Rough figures, taken from calculations and perturbed at random

Compound; Space group; System; Method; Remark; Result
GaAs (gallium arsenide); -; vacancy-N pair (V(As)–N(As)); approximate DFT-HSE06; "N_As–v_As can rearrange into a lower defect; v_As can rearrange into a lower defect"; binding energy of the complex ((N(As)–V(As)) (q = +3) formed from N(As) (q = 0) + V(As) (q = +3), isolated defects minus complex) 0.66 eV
rutile tin dioxide; P42/mnm, tetragonal; migration of the vanadium interstitial, +3 charge state, unpaired electrons: 2; approximate DFT-HSE06; -; migration energy (Em) parallel to [0 0 1] 1.13 eV
4H-silicon carbide; -; O-O pair (O(C)–O(C)); approximate DFT-HSE06; -; (0/-1) CTL above the VBM 3.3 eV
fluorite-type nickel disilicide; Fm-3m, cubic; migration of the O interstitial; approximate DFT-r2SCAN; -; migration barrier for 3D percolation 0.65 eV
monoclinic HfO2; P21/c; Lu on Hf's site next to Si on Hf's site; approximate DFT-HSE06; the host may rearrange around Lu_Hf–Si_Hf(+1); binding energy of the complex (Fermi level at the host's own trapped hole's level, isolated defects minus complex) 0.53 eV
alpha-quartz silica; P3221, trigonal; vacancy-B pair (V(O)–B(Si)); approximate DFT-HSE06; -; binding energy of the complex ((B(Si)–V(O)) (q = -1) formed from B(Si) (q = -1) + V(O) (q = 0), isolated defects minus complex) 0.26 eV
Si (silicon); -; diffusion of the S(Si)-V(Si) complex, neutral; approximate DFT-r2SCAN; "By r2SCAN's final energies the form with 2 unpaired electrons is 0.03 eV lower, but its own barrier failed a test; By HSE06's final energies the form with 2 unpaired electrons is 0.12 eV lower, but its own barrier failed a test"; migration barrier for 3D percolation 1.9 eV
MgO (magnesium oxide); -; Ti-N pair (Ti(Mg)–N(O)); approximate DFT-HSE06; -; binding energy of the complex ((N(O)–Ti(Mg)) (q = -1) formed from N(O) (q = -1) + Ti(Mg) (q = 0), isolated defects minus complex) 0.37 eV
hexagonal lanthanum oxide; P-3m1, trigonal; migration of the Ti interstitial, +4 charge state; approximate DFT-r2SCAN; The lowest form's or the saddle's largest moves, in the smaller cell and then in HSE06, add up to over 0.8 Å, so HSE06's value is less sure; migration barrier within the (0 0 1) plane 1.25 eV
cubic diamond (carbon); -; Si-B pair (Si(C)–B(C)); approximate DFT-HSE06; -; binding energy of the complex ((B(C)–Si(C)) (q = 0) formed from B(C) (q = -1) + Si(C) (q = 0) + h⁺, isolated defects minus complex) 0.52 eV
monoclinic zirconia; P21/c, monoclinic; N-Cl pair (N(O)–Cl(O)); approximate DFT-HSE06; Cl_O–N_O(+5) may not be converged; binding energy of the complex ((Cl(O)–N(O)) (q = +5) formed from Cl(O) (q = +1) + N(O) (q = +4), isolated defects minus complex) 0.02 eV
GaN (gallium nitride); -; Si-Li pair (Si(Ga)–Li(Ga)); approximate DFT-HSE06; -; binding energy of the complex ((Li(Ga)–Si(Ga)) (q = +1) formed from Li(Ga) (q = 0) + Si(Ga) (q = +1), isolated defects minus complex) -0.09 eV